Estimated by a model fitted to DFT

With estimated r2SCAN+rVV10, we obtain for SmRh(110) deposited on CaBr2(010) (remark: this method failed a lab check: work of separation) a W_sep of 0.62 J m⁻².
With estimated r2SCAN+rVV10, we obtain for DyH2(110) deposited on Na2PtO2(010) (remark: this method failed a lab check: work of separation) a W_sep of 1.12 J m⁻².
With estimated r2SCAN+rVV10, we obtain for P63/mmc Nd(0001) on Cmcm VB(001) a W_sep of 3.39 J m⁻².
With estimated r2SCAN+rVV10, we obtain for PrMg(100) deposited on NaH(100) (remark: this method failed a lab check: work of separation) a W_sep of 0.47 J m⁻².